{"compound": "Sc₆IrCu₅", "space_group": "Cmmm, No. 65", "system": "(201) slab", "method": "ML-RPBE", "RPBE adsorption energy of OH [eV]": -1.96}
{"compound": "N₈H₆Br₄", "space_group": "P-1, No. 2", "method": "ML-r2SCAN+rVV10", "ΔHf [eV/atom]": 0.00}
{"compound": "interface of YInS₃ with Sr₀.₅Ca₀.₅Hf₀.₇₅Sn₀.₂₅O₃, pseudomorphic on PbSnO₃(001)", "method": "an ML model of a dielectric-dependent hybrid with spin–orbit coupling", "remark": "this method failed a lab check", "conduction band offset (Sr₀.₅Ca₀.₅Hf₀.₇₅Sn₀.₂₅O₃ relative to YInS₃) [eV]": 1.56}
{"compound": "Mg₃BeSe₄", "space_group": "P-43m, No. 215", "method": "ML-HSE06", "ε∞": 4.53}
{"compound": "RbW₂SbO₈", "space_group": "P2/c, No. 13", "method": "ML-HSE06", "estimated band gap [eV]": 3.94}
{"compound": "RhTh5S10", "space_group": "P-1", "method": "ML-r2SCAN", "ΔHf [eV/atom]": -2.08}
{"compound": "Mg3In2Si3O12", "space_group": "P21/c", "method": "ML-r2SCAN, quasi-harmonic to first order", "mean linear thermal expansion coefficient at 300 K from r2SCAN [10⁻⁶/K]": 8.0}
{"compound": "PuSiO", "space_group": "Cmcm, No. 63", "system": "(021) slab", "method": "ML-r2SCAN", "work function Φ [eV]": 3.94}